Machine-learning estimates, not calculations

cubic LaB₆ (111)/cubic CoGa (110) junction by surrogate r2SCAN+rVV10 -> work of separation 2.06 J/m²
orthorhombic FeAl₃Si₂ (001)/hexagonal Ru (101̄0) junction by surrogate r2SCAN+rVV10 -> work of separation 5 J/m²
Fm-3m YSb(100) on Cmcm TaB(001) by surrogate r2SCAN+rVV10 -> work of separation 2.59 J/m²
Al(111) on ZnF2(100) (rutile structure) by surrogate r2SCAN+rVV10 (remark: this method has passed no lab check, and failed one on pairs that react) -> work of separation 0.95 J/m²
fcc Pd (110)/trigonal CaCd₂P₂ (101̄1) junction by surrogate r2SCAN+rVV10 (remark: this method failed a lab check: work of separation) -> work of separation 2.47 J/m²
P213 PtAl(110) on Pnnm PtGe2(110) by surrogate r2SCAN+rVV10 -> work of separation 2.56 J/m²
hexagonal WC (112̄0)/antiperovskite Sr₃BiN (110) junction by surrogate r2SCAN+rVV10 (remark: this method failed a lab check: work of separation) -> work of separation 1.64 J/m²
β-Mo₂N (001)/orthorhombic SrZrO₃ (010) junction by surrogate r2SCAN+rVV10 (remark: this method failed a lab check: work of separation) -> work of separation 2.48 J/m²
orthorhombic Ti₉Se₂ (010)/TaN (101̄0) [P6̄2m] junction by surrogate r2SCAN+rVV10 -> work of separation 3.4 J/m²
film of Ir (111) on Ta-terminated tungsten carbide-structured TaN (101̄2) by surrogate r2SCAN+rVV10 (remark: this method has passed no lab check, and failed one on pairs that react) -> work of separation 5.48 J/m²
tetragonal Ta₂Se (001)/cubic Xe (100) junction by surrogate r2SCAN+rVV10 (remark: this method failed a lab check: work of separation) -> work of separation 0.17 J/m²
marcasite-type NiSb₂ (010)/trigonal GeO₂ (101̄0) junction by surrogate r2SCAN+rVV10 (remark: this method failed a lab check: work of separation) -> work of separation 1.37 J/m²
orthorhombic ZrPtGe (001)/hexagonal NiSb (101̄0) junction by surrogate r2SCAN+rVV10 -> work of separation 1.88 J/m²
tetragonal HfO₂ (101)/hexagonal CaIn₂P₂ (0001) junction by surrogate r2SCAN+rVV10 -> work of separation 1.04 J/m²
film of Al (001) on YB₂ (101̄1) by surrogate r2SCAN+rVV10 (remark: this method has passed no lab check, and failed one on pairs that react) -> work of separation 2.6 J/m²
L12 ScRh₃ (111)/cubic Laves phase HfMo₂ (111) junction by surrogate r2SCAN+rVV10 -> work of separation 5.2 J/m²
CsCl-type TbZn (111)/face-centered cubic Ag (100) junction by surrogate r2SCAN+rVV10 -> work of separation 2.26 J/m²
rhombohedral BiFeO₃ (112̄0)/double perovskite Ca₃WO₆ (010) junction by surrogate r2SCAN+rVV10 -> work of separation 2.55 J/m²
Pm-3m SmRh(111) on C2/m In2Ge2O7(010) by surrogate r2SCAN+rVV10 (remark: this method failed a lab check: work of separation) -> work of separation 3.17 J/m²
Immm RbO(011) on R-3m Ba3P2O8(0001) by surrogate r2SCAN+rVV10 -> work of separation 0.34 J/m²
orthorhombic MoO₃ (100)/cubic HfPdSn (110) junction by surrogate r2SCAN+rVV10 -> work of separation 2.1 J/m²
monoclinic Pd₇Se₂ (001)/rhombohedral MoS₂ (0001) junction by surrogate r2SCAN+rVV10 (remark: this method failed a lab check: work of separation) -> work of separation 0.7 J/m²
cubic LiZn (100)/B2 TiTc (100) junction by surrogate r2SCAN+rVV10 -> work of separation 3.34 J/m²
Pm-3m AuZn(111) on P42/n Ag4SiO4(101) by surrogate r2SCAN+rVV10 (remark: this method failed a lab check: work of separation) -> work of separation 2.11 J/m²
cubic BaZrO₃ (100)/rhombohedral RbHoS₂ (0001) junction by surrogate r2SCAN+rVV10 -> work of separation 0.38 J/m²
tetragonal Zr₂Ni (110)/trigonal Ti₂O (011̄1) junction by surrogate r2SCAN+rVV10 -> work of separation 3.22 J/m²
body-centered tetragonal In (101)/trigonal CaMg₂N₂ (101̄1) junction by surrogate r2SCAN+rVV10 (remark: this method failed a lab check: work of separation) -> work of separation 0.84 J/m²
orthorhombic CuTe (001)/tetragonal TiGa₃ (112) junction by surrogate r2SCAN+rVV10 -> work of separation 0.74 J/m²
β-Ta₂N (112̄1̄)/hexagonal Hf (0001) junction by surrogate r2SCAN+rVV10 -> work of separation 4.9 J/m²
kagome CoSn (0001)/cubic Ir (111) junction by surrogate r2SCAN+rVV10 -> work of separation 5.28 J/m²
orthorhombic PtSi (011)/monoclinic NbSb₂ (001) junction by surrogate r2SCAN+rVV10 -> work of separation 2.68 J/m²
hexagonal Hf₅Ge₃ (101̄0)/monoclinic LaTaO₄ (001) junction by surrogate r2SCAN+rVV10 (remark: this method failed a lab check: work of separation) -> work of separation 2 J/m²